{"compound": "Al0.875Ga0.125As0.6875P0.3125/GaAs on GaAs(110)", "method": "ML-HSE06 + spin-orbit coupling", "remark": "this method failed a lab check", "CBO (GaAs relative to Al₀.₈₇₅Ga₀.₁₂₅As₀.₆₈₇₅P₀.₃₁₂₅) [eV]": -0.06}